Q: What does ML-r2SCAN with hybrid band edges give for amorphous Ga0.6Ge0.4O1.7 on 4H-SiC (remark: a learned potential made the glass; this method failed a lab check)?
A: The conduction band offset (CBO, Ga0.6Ge0.4O1.7 minus 4H-SiC) is -0.64 eV.

Task: estimate the ML-r2SCAN+rVV10 with HSE06 band edges result for Ru(0001) on SnO2(110) (rutile structure).
Answer: Schottky barrier Φn 0.03 eV

Q: What does ML-HSE06 with spin–orbit coupling give for the interface of In0.1875Al0.6875Ga0.125N with In0.125Ga0.875N, (0001) orientation, at the in-plane lattice constant of GaN (remark: this method failed a lab check)?
A: The valence band offset Ev(In0.1875Al0.6875Ga0.125N) − Ev(In0.125Ga0.875N) is -0.41 eV.

Task: estimate the ML-r2SCAN+rVV10 result for Bi3Ba5F (space group I4/mcm) (evaluated at temperature T = 300 K).
Answer: isotopically pure lattice thermal conductivity 0.51 W/m·K

Task: estimate the ML-HSE06 result for SrMgNiP2O8 (space group P-1).
Answer: optical permittivity ε_opt 2.81

Task: estimate the ML-HSE06 result for BiCa2K5Br12 (space group P-1).
Answer: predicted E_gap 4.68 eV

Task: estimate the ML-r2SCAN result for Ti5Sc10Zr6 (space group P321).
Answer: formation energy from the elements 0.07 eV atom⁻¹

Task: estimate the ML-r2SCAN result for In2ZnSr (space group R3m).
Answer: unscreened plasma frequency 3.43 eV